All values below are estimates from a machine-learned model of what the named method would give, not calculations or measurements. Some random noise has been added.

Within ML-estimated HSE06, the binding energy (neutral pair relative to its separate neutral parts, positive if bound) for P occupying one Ti site paired with the Be_Sr substitutional defect at nearest-neighbour distance in SrTiO3 comes to about 0.69 eV.
In the ML-estimated HSE06 description of F occupying one O site paired with Nb on the Y sublattice at nearest-neighbour distance in bixbyite Y2O3, the neutral binding energy (referenced to the two isolated neutral defects, positive if pairing is favoured) is -0.34 eV.
Within the ML-estimated r2SCAN approximation, the segregation energy per atom (most stable interface position minus a position inside the semiconductor) for the Mn_i defect at the plane of contact between ZrC (rock salt) and Si(110) (remark: an idealized interface) takes the value -1.7 eV.
Property: neutral binding energy (referenced to the two isolated neutral defects, positive if pairing is favoured); system: the first-neighbour pair formed by a substitutional Hf atom and an extra Fe atom between lattice sites in germanium; ML-estimated HSE06 value: 1.2 eV.
For the VSi2/SiGe(001) heterointerface hosting S occupying one Si site (remark: an idealized interface), the ML-estimated r2SCAN bulk-to-interface segregation energy is -2.9 eV.
The ML-estimated HSE06 result for the pair dissociation energy (energy needed to split the neutral pair into isolated neutral defects) of the first-neighbour pair formed by substitutional Re and Ga substituting for Si in Si is 0.15 eV.
In the case of a defect pair in SiGe with W occupying one Si site next to one Hf atom in an interstitial position, the pair stabilization energy (energy saved by combining two neutral defects into a neutral complex) from ML-estimated HSE06 is about 2.1 eV.
The entry for the H interstitial directly beside the Ga_Ca substitutional defect in fluorite CaF2 (remark: all defects neutral) records the ML-estimated HSE06 pairwise binding energy as 1.3 eV.
ML-estimated HSE06 predicts the pair binding strength (energy by which the neutral pair lies below its separate neutral constituents) for one Mg atom in place of a host Si atom with one Pt atom in an interstitial position as its nearest neighbour in SiGe to be about 1.7 eV.
ML-estimated HSE06 puts the complex binding energy (sum of the two neutral formation energies minus that of the neutral pair) for Al at an interstitial site paired with one H atom in an interstitial position at nearest-neighbour distance in CdTe (F-43m) at about 2.24 eV.
ML-estimated r2SCAN | Cr(110) on VSi-ended A15-type V3Si(001) with C at a dose of 4.6e14 cm^-2 where the two meet (remark: not checked against measurements) | relaxed adhesion energy (work per area to split the interface, minimized over which surface keeps the impurity) | 4.30 J/m²
Our ML-estimated HSE06 estimate of the pair binding energy (neutral charge states, negative if unbound) for a complex of Cr at a site normally held by Mo and a single W interstitial at nearest-neighbour separation in bulk 2H-MoS2 is 0.9 eV.
Result for Bi at a site normally held by Si at the interface of YPt2 on Si(110) (remark: an idealized interface), ML-estimated r2SCAN level, dopant segregation energy: -1.3 eV.
For an extra F atom between lattice sites trapped by a cluster of three Bi substituted next to a vacancy in silicon, we find the ML-estimated HSE06 incremental binding energy (separate cluster and interstitial minus the combined complex, all neutral) to be 2.6 eV.
For CuAu(101) on rhombohedral perovskite-type LaAlO3(10-10) with 9.3e14 atoms/cm² of F where the two meet (remark: this method failed a lab check: a work of adhesion's change between two substrates), the work of separation at the ML-estimated r2SCAN+rVV10 level of theory is 2.0 J/m².
When the nearest-neighbour pair of the Pt_i defect and the La-on-Ge substitution in germanium is treated with ML-estimated HSE06, the pair binding energy (neutral charge states, negative if unbound) is 2.34 eV.
